Surrogate-model predictions:

ML-r2SCAN meta-GGA run on Ba2Cu2Sn (No. 15), Sn–Cu antisite pair, charge: 0 finished: energy to exchange two nearby atoms = 1.1 eV
ML-r2SCAN meta-GGA run on AgAu3Al2 (No. 12), Au–Al antisite pair, charge: 0 finished: energy to exchange two nearby atoms = 0.5 eV